Q: What does ML-r2SCAN give for Al4VSc5 (P4/mmm, No. 123)?
A: The mean atomic volume is 19.5 Å³ per atom.

Q: What does ML-r2SCAN give for InGeCN (R3m, No. 160)?
A: The mean atomic volume is 13.7 Å³ per atom.

Task: estimate the ML-r2SCAN result for AuRu3La2Sb4 (P-4m2, No. 115).
Answer: mean atomic volume 22.3 Å³ per atom

Q: What does ML-r2SCAN give for Sn2Cu2Ca7O15 (R-3, No. 148)?
A: The mean atomic volume is 12.8 Å³ per atom.

Q: What does ML-r2SCAN give for Pd3Sn2NiMg4 (C2/m, No. 12)?
A: The mean atomic volume is 17.4 Å³ per atom.

Task: estimate the ML-r²SCAN+U result for Cr3MnSr4F19 (Cmc21, No. 36).
Answer: mean atomic volume 13.6 Å³ per atom

Q: What does ML-r²SCAN+rVV10 give for AlSe2 (Pm)?
A: The mean atomic volume is 25.3 Å³ per atom.

Task: estimate the ML-HSE06 result for HfOTe (R-3m, No. 166).
Answer: mean atomic volume 20.5 Å³ per atom

Q: What does ML-r2SCAN give for NiV4Si7 (P6222, No. 180)?
A: The mean atomic volume is 12.4 Å³ per atom.

Task: estimate the ML-r²SCAN+U+rVV10 result for WNi21Cu3O29 (Pmma, No. 51).
Answer: mean atomic volume 9.46 Å³ per atom

Q: What does ML-r2SCAN give for Ca3SbFe3 (C2/m, No. 12)?
A: The mean atomic volume is 23.5 Å³ per atom.

Task: estimate the ML-HSE06 result for Ru2Mn5ScO14 (R-3m, No. 166).
Answer: mean atomic volume 10.4 Å³ per atom

Task: estimate the ML-r2SCAN result for AlInAgZr (Pmmm, No. 47).
Answer: mean atomic volume 19.2 Å³ per atom

Task: estimate the ML-HSE06 result for Hf2Se3 (C2/c, No. 15).
Answer: mean atomic volume 22.4 Å³ per atom

Q: What does ML-rev-vdW-DF2 give for Ba2O (R-3m, No. 166)?
A: The mean atomic volume is 36.9 Å³ per atom.

Task: estimate the ML-r2SCAN result for ZnAl4Ta2C6 (C2221, No. 20).
Answer: mean atomic volume 11.4 Å³ per atom